Within ML-r²SCAN, LiCuMgSiS4 in I-4 is found to have a formation energy from the elements of -1.10 eV atom⁻¹.
Within ML-r²SCAN, an Y5Sn3/Ga2AsP(001) Schottky junction is found to have a specific interface energy γi of -0.92 J/m^2.
Within ML-r2SCAN with HSE06's shift, amorphous Al94Ta6 oxynitride with 37% N (remark: a learned potential made the glass; this method failed a lab check) is found to have an estimated band gap energy by the Tauc method of 4.30 eV.
The (110) surface of SrMgNi4 in F-43m was studied in ML-r²SCAN, where its γ_surf equals 1.24 J/m^2.
the zinc aluminum oxide ZnAl4O7 in C2/c was studied in ML-r²SCAN, where its electronic contribution to the dielectric constant equals 2.82.
Within ML-r2SCAN with HSE06 band edges, a lithium dopant on a cadmium site (Li(Cd)) in cadmium beryllium sulfide Cd3BeS4 in P-43m (remark: further charges may be stable) is found to have a (0/-) charge transition level above the VBM of 0.46 eV.
Zn3Te2S in P3m1 was studied in ML-r²SCAN, where its ε_elec from r2SCAN equals 7.10.
the junction between Si0.75Ge0.25 and Si0.625Ge0.375 on In0.375Al0.625As(001) was studied in ML-HSE06 + SOC (remark: this method failed a lab check), where its conduction band step from Si0.75Ge0.25 to Si0.625Ge0.375 equals 0.10 eV.